Rough figures, taken from calculations and perturbed at random

Within approximate HSE06, C substituting for Al directly beside an extra H atom between lattice sites in α-Al2O3 (remark: C_Al–H_i(+2) may not be converged) is found to have a binding energy at E_F = the valence band's top of 0.53 eV.

Within approximate HSE06, Cl at a site normally held by C as a nearest neighbour of the As_Si substitutional defect in 4H-SiC is found to have a binding energy when E_F lies at the conduction band's bottom of 1.1 eV.

Calcium replacing an yttrium atom paired with substitutional fluorine on the oxygen sublattice in bixbyite Y2O3 was studied in approximate HSE06 (remark: a level of Ca_Y–F_O(-1) may be missing), where its (-1/-2) level measured from the valence band maximum equals 4.94 eV.

Al on C's site next to interstitial H in C (Fd-3m) was studied in approximate HSE06, where its binding energy associated with Al_C(-1) + H_i(-1) → Al_C–H_i(-2) equals -1.25 eV.